The following values are all machine-learning estimates of the named functional's results, rather than calculations or measurements. Some random noise has been added.

Turning to a defect pair in MoS2 monolayer with an adsorbed Pt atom next to one Sr atom in place of a host Mo atom, the ML-hybrid DFT (HSE06) pair binding energy (energy of the isolated neutral defects minus that of the neutral pair) amounts to about 2.6 eV.
Q: What is the ML-hybrid DFT (HSE06) binding energy of the complex (neutral defects, positive if bound) for the Se-Au pair (Se_As–Au_i) in CuAu-I ordered In0.5Ga0.5As (No. 115, ordered mixed crystal)? A: 0.07 eV.
The ML-hybrid DFT (HSE06) number for the binding energy (positive if they attract) (between neutral defects) of a pair made of interstitial Cu and Ge substituting for Zn in ZnTe (zinc telluride) is 0.31 eV.
Next is a Co–Ag defect pair (Co$_{In}$–Ag$_{Ga}$) in CuAu-I ordered In$_{0.5}$Ga$_{0.5}$As (chemically ordered alloy), where ML-hybrid DFT (HSE06) puts the binding energy (> 0 is attractive) for neutral defects at about 0.2 eV.
In this work, the binding energy (neutral defects, positive if bound) for the Mg_Al–Mo_Al center in rhombohedral LAO at the ML-hybrid DFT (HSE06) level is 1.2 eV.
